# Machine-learning estimates for materials that may not exist (not simulated directly)

| formula | symmetry | system | theory | surface energy [J/m²] |
|---|---|---|---|---|
| BiSb15Br48 | Cm | (021) surface | ML-r2SCAN+rVV10 | 0.16 |
| I3GaO | Pnma | (001) surface | ML-r2SCAN+rVV10 | 0.14 |
| Sc$_{3}$InB$_{5}$(20-21) | P-6m2 | - | ML-DFT-r2SCAN | 1.86 |
| Sr3LaZn9Cd3Pd8 | P21/m | (011) surface | ML-DFT-r2SCAN | 0.94 |
| ordered Ba$_{0.5}$Ca$_{0.5}$Al$_{2}$O$_{4}$(010) | P2$_{1}$ | - | ML-DFT-r2SCAN | 1.46 |
| SrCo$_{2}$SnO$_{6}$(001) | I4mm | - | ML-DFT-r2SCAN | 1.03 |
| CsTi$_{15}$O$_{6}$N$_{12}$(100) | P4/nmm | - | ML-DFT-r2SCAN | 0.81 |
| CsCu$_{5}$Se$_{3}$(102) | Pmma | - | ML-r2SCAN+rVV10 | 0.47 |
| magnesium indium sulfide(100) | I-4 | - | ML-r2SCAN+rVV10 | 0.72 |
| AlGe6PdW4 | Pmm2 | (122) surface | ML-DFT-r2SCAN | 1.64 |
| vanadium oxyhydroxide(110) | Cmc2$_{1}$ | - | ML-r2SCAN+rVV10 | 1.03 |
| Ba$_{5}$In$_{5}$Sb(11-22) | P-6m2 | - | ML-DFT-r2SCAN | 0.55 |
| Ta$_{4}$SiB(101) | P4/mcc | - | ML-DFT-PBEsol | 3.25 |
| Ca4PtAg3 | P4/mmm | (111) surface | ML-DFT-r2SCAN | 0.73 |
| LiLa$_{2}$Mg$_{3}$(10-17) | R-3m | - | ML-DFT-r2SCAN | 0.83 |
| Pr$_{3}$RhSe$_{4}$(103) | I-42d | - | ML-r2SCAN+rVV10 | 0.93 |
| cadmium selenate(011) | Pmn2$_{1}$ | - | ML-r2SCAN+rVV10 | 0.60 |
| LaRuGe(001) | P4/nmm | - | ML-DFT-r2SCAN | 0.40 |
| ScInS$_{2}$(0001) | P6$_{3}$/mmc | - | ML-r2SCAN+rVV10 | 0.25 |
| Pb$_{3}$Mg$_{2}$O$_{2}$N$_{2}$(0001) | R-3m | - | ML-DFT-r2SCAN | 0.06 |
| Al$_{11}$S$_{16}$(111) | P-4m2 | - | ML-DFT-r2SCAN | 0.44 |
| KBiO$_{2}$(103) | Fddd | - | ML-DFT-r2SCAN | 0.23 |
| Al$_{4}$Ge$_{3}$O$_{12}$(110) | I-43d | - | ML-r2SCAN+rVV10 | 1.42 |
| MgZn$_{2}$Si$_{2}$(10-12) | P-3m1 | - | ML-DFT-r2SCAN | 0.64 |